ML-r²SCAN gives Sn4CaO9 (P4/n, #85) a static permittivity of 12.0.

ML-r²SCAN+rVV10 predicts that GdK3F6 (C2, #5) has a shear modulus of 13.0 GPa.